Estimated by a model fitted to DFT

According to surrogate HSE06, Sb on C's site next to interstitial Cu in 3C-SiC has a binding energy at E_F = mid-gap of -0.27 eV.
According to estimated HSE06, a single As atom replacing Hf paired with C at a site normally held by O at nearest-neighbour distance in monoclinic HfO2 has an energy lowering upon pairing, As_Hf(+1) + C_O(-2) → As_Hf–C_O(-1) of 2.79 eV.
According to estimated HSE06, an As_Zr substitution next to a H interstitial in monoclinic ZrO2 [P21/c] has a fixed-charge binding energy for As_Zr(+1) + H_i(+1) → As_Zr–H_i(+2) of 0.26 eV.